# Neural-network predictions for real and hypothetical materials

crystal  space group  case  method  remark  result
Ba16Cu4Ag3Bi8Rh  P4/mmm  -  ML-r2SCAN+rVV10  without LO-TO splitting  highest optical phonon frequency at Γ 163 1/cm
LaAl3N4  P3121  Al and N on each other's sites, charge: 0  ML-DFT-r2SCAN  -  formation energy of a close antisite pair 9.71 eV
amorphous Zn70Zr21Ta9 oxide  -  -  ML-r2SCAN with HSE06's shift  a learned potential made the glass; this method failed a lab check  predicted band gap energy by the Tauc method 3.72 eV
amorphous 46.2ZrO2·44WO3·9.9Nb2O5  -  -  ML-DFT-r2SCAN  a learned potential made the glass  DC dielectric constant 14.9
triclinic Te3SeO8 (001) covered by monoclinic MoO2 (010)  -  -  ML-r2SCAN+rVV10  this method failed a lab check  interfacial work of separation 0.32 J/m²
Zr2CuAl  I4/mmm  -  ML-DFT-r2SCAN  -  formation energy -0.31 eV/atom
Er5Si3/Si (111) metal-semiconductor junction, with Te segregated at the interface  -  -  ML-r2SCAN with HSE06 band edges  this method failed a lab check; 4f levels left out  φBn 0.29 eV
CoRuIr2O8  Cmmm  -  ML-r2SCAN+U  -  predicted Eg 0.00 eV
LaBiSb  Cmce  -  ML-r2SCAN+rVV10  -  modulus of elasticity in shear 31.0 GPa
Au3Hg7  C2/m  -  ML-DFT-r2SCAN  -  predicted Eg 0.00 eV
PbIn6Hf(BO3)8  R-3  -  ML-r2SCANh  -  formation energy -2.38 eV/atom
a-Ta19Ge27Te13Se41  -  -  ML-r2SCAN+rVV10  a learned potential made the glass  volumetric mass density 6.25 g/cm^3
amorphous Si86La14 oxynitride with 25% N  -  -  ML-r2SCAN+rVV10  a learned potential made the glass  per-atom formation energy -2.55 eV/atom
Ra9Sr3Bi4O22  I-4  temperature: 300 K  ML-DFT-r2SCAN  -  lattice thermal conductivity κ_pure of isotopically pure material 0.86 W/m·K
β-Al0.25In0.25Ga1.5O3/β-(In0.25Ga0.75)2O3 interface, (010) orientation, at the in-plane lattice constant of β-Ga2O3  -  -  an ML model of a dielectric-dependent hybrid+SOC  this method failed a lab check  valence band offset of β-Al0.25In0.25Ga1.5O3 with respect to β-In0.5Ga1.5O3 -0.03 eV
InGa3As4  P-43m  interstitial Ga  ML-DFT-HSE06  further charges may be stable  ε(1+/0) − Ev 1.00 eV